These calculated values have been blurred a little, so none is exact

[approximate HSE06] HfO2 (Pca21), Ti occupying one Hf site and one Sr atom in place of a host Hf atom side by side: -2/-3 level, VBM-referenced = 4.04 eV